Estimated by a model fitted to DFT

Task: estimate the ML-estimated HSE06 result for the nearest-neighbour configuration of La at a site normally held by Ge and a single As atom replacing O in tetragonal GeO2.
Answer: binding energy evaluated at mid-gap 0.73 eV

Q: What does surrogate HSE06 give for a nearest-neighbor pair of N on the Si site and Co replacing a Si atom in 4H-SiC?
A: The binding energy (positive if they attract) (Co_Si(-1) + N_Si(+1) → Co_Si–N_Si(0)) is 0.99 eV.

Q: What does ML-HSE06 give for a complex of C replacing a Hf atom and P substituting for Hf in monoclinic HfO2 (P21/c)?
A: The binding energy with pair and constituents neutral is 1.39 eV.

Task: estimate the estimated HSE06 result for Se substituting for O directly beside an extra F atom between lattice sites in α-quartz SiO2.
Answer: binding energy for Se_O(+1) + F_i(0) → Se_O–F_i(+1) 3.22 eV